Machine-learning estimates for real and hypothetical materials (not first-principles results).

ML-DFT-r2SCAN run on AgMgYS3 (Cm, monoclinic) finished: bulk modulus = 64 GPa
ML-DFT-r2SCAN run on SbFe4 (101) surface (Cmcm, orthorhombic) finished: vacuum work function = 4.31 eV